Formula, Space group, Method, Result
hexagonal V4C2SbTe, P-6m2, ML-DFT-r2SCAN, maximum plasma energy ħω_p 3.86 eV
tetragonal Sr5Al4Ga, P4/mmm, ML-DFT-r2SCAN, transverse sound velocity 2.61 km s⁻¹